Machine-learning estimates for known or invented materials (not simulated directly).

Within ML-DFT-r2SCAN, Hg2V2O7 (space group P-1) is found to have an isotropic average of the lattice thermal conductivity tensor at room temperature without isotopic disorder (phonon Boltzmann equation, r2SCAN meta-GGA) of 1.50 W/mK.